These calculated values have been blurred a little, so none is exact.

In this work, the electron barrier from BaTi0.5Ge0.5O3 into LaGa0.5In0.5O3 for BaTi0.5Ge0.5O3/LaGa0.5In0.5O3, strained to LaScO3 (001) (remark: this method failed a lab check: barrier for electrons) at the approximate dielectric-dependent hybrid + SOC level is 1.2 eV.
The entry for Hg0.4375Cd0.25Mg0.3125Te/CdTe, strained to CdTe (001) records the approximate HSE06 + SOC electron barrier from Hg0.4375Cd0.25Mg0.3125Te into CdTe as 0.33 eV.
Approximate dielectric-dependent hybrid + SOC electron barrier from PbZr0.25Ti0.75O3 into SrSn0.75Ti0.25O3 for PbZr0.25Ti0.75O3/SrSn0.75Ti0.25O3, strained to SrTiO3 (001) (remark: this method failed a lab check: barrier for electrons): 1.27 eV.
Based on approximate HSE06 + SOC, the electron barrier from Si into Ge for Si/Ge, strained to Si0.75Ge0.25 (110) is estimated at 0.2 eV.
Estimated electron barrier from Zn0.625Mg0.375S0.5625Te0.4375 into MgS for Zn0.625Mg0.375S0.5625Te0.4375/MgS, strained to Hg0.5Mg0.5S (001) (approximate HSE06 + SOC): about 0.56 eV.
Within approximate HSE06 + SOC, the electron barrier from In0.4375Al0.0625Ga0.5P into Al0.375Ga0.625As for In0.4375Al0.0625Ga0.5P/AlGaAs (Al fraction 0.375), strained to GaAs (001) comes to 0.05 eV.
For the electron barrier from ZnTe into InAs for ZnTe/InAs on GaSb(110) (remark: this method failed a lab check: barrier for electrons), the approximate HSE06 + SOC value is -1.7 eV.
Note on ZnSe/ZnS0.25Se0.5625Te0.1875 on GaAs(001): electron barrier from ZnSe into ZnS0.25Se0.5625Te0.1875 with approximate HSE06 + SOC is about 0.17 eV.
This section concerns InAlSb (In fraction 0.75)/InGaSb (In fraction 0.75), strained to InSb (001) (remark: a layer has next to no gap), whose electron barrier from In0.75Al0.25Sb into In0.75Ga0.25Sb in approximate HSE06 + SOC is about -0.23 eV.
Property: electron barrier from GaN into Al0.3125Ga0.6875N; system: GaN/AlGaN (Al fraction 0.3125), strained to Al0.3125Ga0.6875N (0001); approximate HSE06 + SOC value: about 0.4 eV.
With exchange and correlation described by approximate dielectric-dependent hybrid + SOC, the electron barrier from β-Al0.25Ga1.75O3 into β-Al0.75In0.25GaO3 for β-(Al0.125Ga0.875)2O3/β-Al0.75In0.25GaO3, strained to β-Al0.75In0.25GaO3 (−201) is 0.4 eV.
The short answer is that the approximate HSE06 + SOC electron barrier from GaAs0.5625Sb0.4375 into In0.4375Ga0.5625As for GaAs0.5625Sb0.4375/In0.4375Ga0.5625As on InP(001) is about -0.5 eV.
Note on InAs0.875Sb0.125/In0.625Al0.375As on InAs0.625P0.375(001): electron barrier from InAs0.875Sb0.125 into In0.625Al0.375As with approximate HSE06 + SOC is about 0.31 eV.
Density functional theory with approximate HSE06 + SOC puts the electron barrier from In0.25Ga0.75As0.25Sb0.75 into GaSb for In0.25Ga0.75As0.25Sb0.75/GaSb, strained to GaSb (001) at about 0.2 eV.
For the electron barrier from AlAs0.625P0.375 into GaAs0.5625P0.4375 of AlAsP (P fraction 0.375)/GaAsP (P fraction 0.4375), strained to GaAs (110), approximate HSE06 + SOC yields 0.3 eV.
Result for InGaN (In fraction 0.1875)/InAlN (In fraction 0.3125), strained to ZnO (0001), approximate HSE06 + SOC level, electron barrier from In0.1875Ga0.8125N into In0.3125Al0.6875N: about 0.57 eV.
